compound; functional; remark; mass density (ρ) [g/cc]
amorphous 44.9La2O3-55.1WO3 (mol%); ML-r²SCAN+rVV10; a learned potential made the glass; 6.45
amorphous 78.8HfO2-15.2B2O3-6.1Ta2O5 (mol%); ML-r²SCAN+rVV10; a learned potential made the glass; 7.83
Ni58Pd42 amorphous alloy; ML-r²SCAN; a learned potential made the glass; 10.38
amorphous Si74Zn14Sb7In5 oxide; ML-r²SCAN+rVV10; a learned potential made the glass; 2.95
amorphous Sn91Zn9 oxide; ML-r²SCAN+rVV10; a learned potential made the glass; 6.52
a-Ge14Ga80S6; ML-r²SCAN+rVV10; a learned potential made the glass; 5.43
amorphous Ta57Bi31W7Al5 oxide; ML-r²SCAN+rVV10; a learned potential made the glass; 7.71
amorphous 59.6TeO2-24.2La2O3-16.1TiO2 (mol%); ML-r²SCAN+rVV10; a learned potential made the glass; 5.55